Surrogate-model predictions

aluminum nitride (AlN), complex of interstitial hydrogen and substitutional carbon on the aluminum site | ML-estimated HSE06 | pair binding energy (isolated defects minus complex) for (C<sub>Al</sub>–H<sub>i</sub>)<sup>2+</sup> formed from C<sub>Al</sub><sup>+</sup> + H<sub>i</sub><sup>+</sup>: 1.14 eV
zinc(II) oxide (ZnO), complex of substitutional sodium on the zinc site and substitutional carbon on the oxygen site | estimated HSE06 | pair binding energy (isolated defects minus complex) for (C<sub>O</sub>–Na<sub>Zn</sub>)<sup>5+</sup> formed from C<sub>O</sub><sup>4+</sup> + Na<sub>Zn</sub><sup>-</sup> + 2 h⁺: 4 eV
beryllia (BeO) (space group P6<sub>3</sub>mc, #186), diffusion of oxygen-site gallium via oxygen vacancies, wurtzite, q = +1 | ML-r²SCAN | migration barrier: 3.88 eV
zinc telluride (ZnTe), migration of the palladium interstitial, q = +2 | ML-predicted HSE06 | migration barrier: 0.65 eV
β-Ga2O3 (space group C2/m), W on Ga's site next to Zr on Ga's site | surrogate HSE06 | pair binding energy (isolated defects minus complex) for (W<sub>Ga</sub>–Zr<sub>Ga</sub>)<sup>2+</sup> formed from W<sub>Ga</sub><sup>+</sup> + Zr<sub>Ga</sub><sup>+</sup>: -0.3 eV
zinc-blende InP (space group F-43m), Ge on In's site next to interstitial O | ML-predicted HSE06 | pair binding energy (isolated defects minus complex) for (Ge<sub>In</sub>–O<sub>i</sub>)<sup>+</sup> formed from Ge<sub>In</sub><sup>+</sup> + O<sub>i</sub><sup>0</sup>: 0.23 eV
β-silicon nitride, complex of substitutional zirconium on the silicon site and substitutional germanium on the silicon site | surrogate HSE06 | pair binding energy (isolated defects minus complex) for (Ge<sub>Si</sub>–Zr<sub>Si</sub>)<sup>0</sup> formed from Ge<sub>Si</sub><sup>0</sup> + Zr<sub>Si</sub><sup>0</sup>: -0.05 eV
c-boron nitride, complex of substitutional sulfur on the nitrogen site and substitutional lanthanum on the boron site | surrogate HSE06 (remark: shallow levels aren't counted) | (2+/+) charge transition level above the VBM: 0.52 eV
monoclinic hafnia (space group P2<sub>1</sub>/c, #14), complex of interstitial lithium and substitutional niobium on the hafnium site | ML-estimated HSE06 (remark: shallow levels aren't counted) | (−/2−) charge transition level above the VBM: 5.66 eV
4H-silicon carbide, complex of a carbon-on-silicon antisite defect and substitutional arsenic on the carbon site | surrogate HSE06 | pair binding energy (isolated defects minus complex) for Fermi level at the valence band maximum: 1.23 eV
HfSiO4 (space group I41/amd), Lu on Si's site next to Y on Hf's site | ML-predicted HSE06 | pair binding energy (isolated defects minus complex) for neutral defects: 0.71 eV
monoclinic zirconium dioxide (space group P2<sub>1</sub>/c, #14), complex of interstitial carbon and substitutional carbon on the zirconium site | estimated HSE06 (remark: shallow levels aren't counted) | (2−/4−) charge transition level below the CBM: 0.64 eV
α-Al2O3 (space group R-3c), W on Al's site next to interstitial Ni | ML-predicted HSE06 | pair binding energy (isolated defects minus complex) for (W<sub>Al</sub>–Ni<sub>i</sub>)<sup>4+</sup> formed from W<sub>Al</sub><sup>2+</sup> + Ni<sub>i</sub><sup>2+</sup>: -1.47 eV
C (space group Fd-3m), As on C's site next to Au on C's site | estimated HSE06 (remark: shallow levels aren't counted) | (0/−) charge transition level below the CBM: 2.24 eV
HZO (HfZrO<sub>4</sub>) (space group Pc, #7), complex of interstitial cobalt and substitutional tungsten on the hafnium site, ordered alloy | ML-estimated HSE06 (remark: shallow levels aren't counted) | (−/2−) charge transition level below the CBM: 0.79 eV
silicon (Si), complex of a substitutional tin atom and a substitutional gold atom | surrogate HSE06 (remark: shallow levels aren't counted) | (0/−) charge transition level above the VBM: 0.67 eV